Machine-learning estimates for real and hypothetical materials (not simulated directly)

ML-DFT (r2SCAN) gives amorphous MgAlOx (Mg:Al = 57:43) (remark: a learned potential made the glass) a ΔE_f of -2.94 eV per atom.

ML-DFT (r2SCAN) predicts that a single tantalum impurity atom in Ga [Pm-3n] has a solution enthalpy referenced to the pure solute element of 0.15 eV.

ML-DFT (r2SCAN) gives a largely disordered Mo3La gate electrode on a-ZrO2 (remark: a learned potential made the glass; this method failed a lab check) an EWF of 3.57 eV.

ML-r2SCAN+rVV10 predicts that MgInAlO4 [I-4] has a κ_L (avg., isotopically pure, 300 K, r2SCAN-BTE) of 16.0 W/(m K).

ML-r2SCAN+rVV10 gives Ga2Te2IBr [Cm] a m_h* of 0.69 m_0.

ML-G0W0 with spin-orbit coupling gives ZnInAlO4 [Imma] a predicted bandgap of 4.70 eV.

ML-r2SCAN+rVV10 predicts that the (100) surface of YSb2 [P42/mnm] has a WF of 4.60 eV.

ML-DFT (r2SCAN) gives the (150) surface of Li10Pd3Zn4GaAl2As10 [C222] a surface energy γ of 0.69 J m⁻².

ML-r2SCAN+rVV10 gives the zirconium silicon sulfide/ML hafnium diselenide contact an unrelaxed separation energy per unit area of 0.27 J m⁻².

ML-r2SCAN+rVV10 gives Pd8OsSe15 [R3] a compression modulus of 89 GPa.

ML-r2SCAN+rVV10 with HSE06 band edges gives the vanadium nitride (100)/ML WSi2N4 contact (remark: this method failed a lab check) a barrier height Φ_Bn of 0.68 eV.

ML-DFT (r2SCAN) gives the Ca–Nb exchange defect in pyrochlore Ca2Nb2O7 (charge: 0) an antisite pair formation energy (nearby sites) of 0.82 eV.

ML-DFT (r2SCAN) gives NbZn4Cu3Si3Ni [P-62m] a compression modulus of 143 GPa.

ML-DFT (r2SCAN) gives an Y3Pd gate electrode on a-SiO2 (remark: a learned potential made the glass; this method failed a lab check) an EWF of 3.21 eV.

ML-r2SCAN with HSE06 band edges predicts that a film of Ni5Ga3 on beryllium telluride (001) (remark: this method failed a lab check) has a barrier height Φ_Bn of 1.90 eV.

ML-HSE06 + spin-orbit coupling gives GaAs0.4375P0.5625/In0.25Al0.75As0.125P0.875, strained to Si0.25Ge0.75 (001) (remark: this method failed a lab check) a conduction-band offset (In0.25Al0.75As0.125P0.875 minus GaAs0.4375P0.5625) of -0.31 eV.